Machine-learning estimates, not calculations

alpha-Al2O3, complex of the Al vacancy and Re at a site normally held by Al at nearest-neighbour separation by surrogate HSE06 (remark: shallow levels aren't counted) → transition level above valence band (+3/+2) 0.71 eV
beta-Ga2O3 [C2/m], Be_Ga-Mo_Ga pair by ML-predicted HSE06 → binding energy (Fermi level at the conduction band's bottom) 0.09 eV
4H-SiC, C on Si's site next to Zn on C's site by ML-estimated HSE06 (remark: shallow levels aren't counted) → thermodynamic charge transition level (-1/-2) from the valence band 2.14 eV
Co [P63/mmc], Si on the Co site paired with a Co vacancy, hcp by ML-predicted r2SCAN → migration barrier 0.8 eV
m-ZrO2, Co interstitial beside C at an O site by ML-predicted HSE06 → charge-conserving binding energy for C_O(-2) + Co_i(+1) → C_O–Co_i(-1) 1.29 eV
wurtzite GaN, Cd atom at an interstitial site, q = 0 by estimated HSE06 → migration energy 0.76 eV
hexagonal La2O3, Ni on the La site paired with a F atom at an interstitial site by surrogate HSE06 (remark: shallow levels aren't counted) → CBM-referenced depth of ε(-3/-4) 0.91 eV
zincite (ZnO), As on O's site next to Li on Zn's site by estimated HSE06 → pair binding energy at total charge +2 2.78 eV